Values estimated by a neural network for real and hypothetical materials (not calculations):

MnPtO₄ (C2/m, No. 12) | ML-r²SCAN+U+rVV10 (remark: without LO-TO splitting) | highest Γ-point phonon frequency: 644 cm^-1
GaNbO₃ (P2₁/c, No. 14) | ML-r²SCANh (remark: without LO-TO splitting) | highest Γ-point phonon frequency: 816 cm^-1
Hg₄Se₃S (R3̄m, No. 166) | ML-r²SCAN+rVV10 (remark: without LO-TO splitting) | highest Γ-point phonon frequency: 239 cm^-1
BaZn₂Hf₂O₇ (I4/mmm, No. 139) | ML-r2SCAN meta-GGA (remark: without LO-TO splitting) | highest Γ-point phonon frequency: 718 cm^-1
CaCdHf₂O₆ (R3̄, No. 148) | ML-HSE06 hybrid DFT (remark: without LO-TO splitting) | highest Γ-point phonon frequency: 683 cm^-1
Na₂MnGe₂S₆ (I4/mcm, No. 140) | ML-r²SCAN+rVV10 (remark: without LO-TO splitting) | highest Γ-point phonon frequency: 426 cm^-1
Tl6BaSe4 (P63mc) | ML-r²SCAN+rVV10 (remark: without LO-TO splitting) | highest Γ-point phonon frequency: 140 cm^-1
Nd4Cu3AgS8 (Imm2) | ML-r2SCAN meta-GGA (remark: without LO-TO splitting) | highest Γ-point phonon frequency: 334 cm^-1
Ca2BiSbO6 (P21/c) | ML-r2SCAN meta-GGA (remark: without LO-TO splitting) | highest Γ-point phonon frequency: 668 cm^-1
Zn₂Te₃O₈ (P6₃mc, No. 186) | ML-r²SCANh (remark: without LO-TO splitting) | highest Γ-point phonon frequency: 806 cm^-1
Mg₂SnSiN₄ (Pmn2₁, No. 31) | ML-r²SCANh (remark: without LO-TO splitting) | highest Γ-point phonon frequency: 853 cm^-1
LiBiTe₂ (R3̄, No. 148) | ML-r2SCAN meta-GGA (remark: without LO-TO splitting) | highest Γ-point phonon frequency: 214 cm^-1
LiFe₂NiBr₈ (P2₁, No. 4) | ML-r²SCAN+rVV10 (remark: without LO-TO splitting) | highest Γ-point phonon frequency: 310 cm^-1
Na₂Cr₃Ge₄Ti₃O₂₄ (R32, No. 155) | ML-r2SCAN meta-GGA (remark: without LO-TO splitting) | highest Γ-point phonon frequency: 1022 cm^-1
ScHf₂N₃ (P3̄m1, No. 164) | ML-r²SCAN+rVV10 (remark: without LO-TO splitting) | highest Γ-point phonon frequency: 581 cm^-1
NiCu₂GeSeS₃ (P1, No. 1) | ML-r2SCAN meta-GGA (remark: without LO-TO splitting) | highest Γ-point phonon frequency: 364 cm^-1
SrMnGe (P4/nmm) | ML-r²SCAN+rVV10 (remark: without LO-TO splitting) | highest Γ-point phonon frequency: 212 cm^-1
AgCdGaS₃ (Cmc2₁, No. 36) | ML-r²SCAN+rVV10 (remark: without LO-TO splitting) | highest Γ-point phonon frequency: 371 cm^-1
NH₄Sc(CO₃)(OH)₂ (Pnma, No. 62) | ML-r²SCAN+rVV10 (remark: without LO-TO splitting) | highest Γ-point phonon frequency: 3703 cm^-1
Ca₆Si₆Sn₇O₃₂ (Cm, No. 8) | ML-HSE06 hybrid DFT (remark: without LO-TO splitting) | highest Γ-point phonon frequency: 1028 cm^-1
Sc4Os7Ge6 (Im-3m) | ML-r2SCAN meta-GGA (remark: without LO-TO splitting) | highest Γ-point phonon frequency: 277 cm^-1
HfMnO₃ (Pbam, No. 55) | ML-HSE06 hybrid DFT (remark: without LO-TO splitting) | highest Γ-point phonon frequency: 763 cm^-1
KBO₂ (C222₁, No. 20) | ML-r2SCAN meta-GGA (remark: without LO-TO splitting) | highest Γ-point phonon frequency: 1471 cm^-1
B₂Se₃ (Cc, No. 9) | ML-r2SCAN meta-GGA (remark: without LO-TO splitting) | highest Γ-point phonon frequency: 718 cm^-1